Machine-learning estimates for known or invented materials:

Compound & Space group & Method & Predicted band gap [eV] \\
\hline
strontium aluminum tungsten nitride Sr$_{3}$AlWN$_{5}$ & P-1, no. 2 & ML-DD-RSH-CAM & 4.0 \\